# Predictions of a model fitted to DFT for real and hypothetical materials (not calculations)

When strontium manganese fluoride (SrMn2F6) in P42/mnm is calculated with ML-HSE06, the estimated VBM–CBM gap is 4.91 eV.
When Zn6SeS4O in R3m is calculated with ML-HSE06, the estimated VBM–CBM gap is 2.20 eV.
We ran ML-HSE06 on NbF5 in P63/mmc and found that its estimated VBM–CBM gap is 7.12 eV.
When Y2Hf2S7 in P-1 is calculated with ML-DD-r2SCANH with spin-orbit coupling, the estimated VBM–CBM gap is 2.52 eV.
We ran ML-HSE06 on ordered IrSeBr0.5Cl0.5 in Pmm2 and found that its estimated VBM–CBM gap is 0.56 eV.
We ran ML-HSE06 on barium bismuth hafnium oxide (Ba2BiHfO6) in I4/m and found that its estimated VBM–CBM gap is 0.00 eV.
When Li6CdSn2 intermetallic in C2/m is calculated with ML-HSE06, the estimated VBM–CBM gap is 0.00 eV.
We ran ML-PBE0 on strontium lutetium selenide (SrLu2Se4) in Pnma and found that its estimated VBM–CBM gap is 2.81 eV.